Estimates from a network trained on simulations (not first-principles results):

Within ML-r²SCAN, a Vac_Ga^0 center in Ca3Pt4Ga4 (space group I-43m) (Ga-rich chemical potentials) is found to have a formation energy of 2.08 eV.

amorphous SiO2/HfO2 with a mixed-oxide dipole layer (75% B, 25% Tl) was studied in ML-r²SCAN (remark: a learned potential made the glass; this method failed a lab check; the HfO2 is largely crystalline), where its threshold shift equals -0.649 V.

Within ML-r²SCAN+rVV10, Mn2GeO4 (space group P31c) is found to have a static dielectric constant of 9.6.

I41md NbP(001) on Fd-3m ZnCr2O4(100) was studied in ML-r²SCAN+rVV10 with HSE06 band edges (remark: this method failed a lab check), where its electron barrier equals 2.19 eV.

Within ML-r²SCAN+rVV10, quasi-harmonic to first order, MgCdZn2Se4 (space group I-42m) is found to have a mean linear thermal expansion at 300 K by r2SCAN of 6.0 10⁻⁶/K.

Ti4Hg2H (3 1 1) (space group Fd-3m) was studied in ML-GGA-PBEsol, where its work function equals 3.95 eV.

TaRh3 on top of In2AsP(001) was studied in ML-r²SCAN, where its interface energy equals 0.53 J/m².

Within ML-r²SCAN+rVV10, amorphous Si39Ga34Te27 (remark: a learned potential made the glass) is found to have a density of 4.54 g/cm³.

Within ML-r²SCAN+rVV10, La3MgAlS7 (11-20) (space group P6_3) is found to have a surface energy of 0.91 J/m².

a film of CuBS2(110) on BaO2H2(001) was studied in ML-r²SCAN+rVV10 with HSE06 band edges, where its valence offset (film less substrate) equals 0.75 eV.

Within ML-r²SCAN, Sc2MgCu3 (space group P-3m1) is found to have a formation energy of -0.21 eV per atom.

SrNb4NiO12 (space group C2/m) was studied in ML-r²SCAN+U, where its formation energy equals -2.84 eV per atom.

Pt3CuZn (space group C2/c) was studied in ML-r²SCAN, where its shear modulus equals 66 GPa.

Within ML-r²SCAN+rVV10 with HSE06 band edges, R-3m CuInO2(11-20) on P-3m1 BaMg2As2(10-11) is found to have a valence offset (film less substrate) of -0.93 eV.

copper containing dissolved tellurium at 800 kelvin was studied in ML-r²SCAN, where its free energy of segregation to grain boundaries equals -0.92 eV.

Within ML-r²SCAN, a dilute Mn solute in Rh (space group Fm-3m) is found to have a heat of solution from its element of -0.84 eV.